Surrogate-model predictions

ML-r2SCAN+rVV10 predicts that Fd3̄m LuIr₂ (110) on Pnma GdGaO₃ (100) (remark: this method failed a lab check: work of separation) has a work of interfacial separation of 2.7 J m⁻². ML-r2SCAN+rVV10 gives Im3̄m K (110) on Pnma TcP₃ (100) (remark: this method failed a lab check: work of separation) a work of interfacial separation of 1.1 J m⁻². ML-r2SCAN+rVV10 gives I4/mmm Bi₂O₂Te (101) on I4/mmm Bi₂O₂Se (101) a work of interfacial separation of 1.3 J m⁻². ML-r2SCAN+rVV10 predicts that Fd3̄m YIr₂ (111) on P3̄m1 BaMg₂As₂ (0001) (remark: this method failed a lab check: work of separation) has a work of interfacial separation of 2.1 J m⁻². ML-r2SCAN+rVV10 predicts that Im3̄m Mo (110) on Fd3̄m Ge (111) (remark: this method failed a lab check: work of separation) has a work of interfacial separation of 3.1 J m⁻². ML-r2SCAN+rVV10 gives Pnma ThS₂ (100) on F4̄3m ZnTe (100) a work of interfacial separation of 0.5 J m⁻². ML-r2SCAN+rVV10 gives Fm3̄m TaN (100) on Pnma TiSi (210) a work of interfacial separation of 2.2 J m⁻². ML-r2SCAN+rVV10 predicts that the HfSiO₄ (101)/Pb (111) interface (remark: this method failed a lab check: a work of adhesion's change between two substrates) has a work of separation (WoS) of 0.7 J m⁻². ML-r2SCAN+rVV10 predicts that P4/mmm PdHg (110) on P6₃/mcm Ti₅Si₃ (0001) has a work of interfacial separation of 3 J m⁻². ML-r2SCAN+rVV10 predicts that I4̄2d CuAlS₂ (101) on P3̄m1 Pr₂O₂Se (011̄1) has a work of interfacial separation of 0.7 J m⁻². ML-r2SCAN+rVV10 gives P2₁/m ZrTe₃ (001) on P6₃/mmc MoSe₂ (0001) (remark: this method failed a lab check: work of separation) a work of interfacial separation of 0.3 J m⁻². ML-r2SCAN+rVV10 gives Pnnm Pd₂B (101) on I4/mcm Nb₅Ge₃ (101) a work of interfacial separation of 3.8 J m⁻².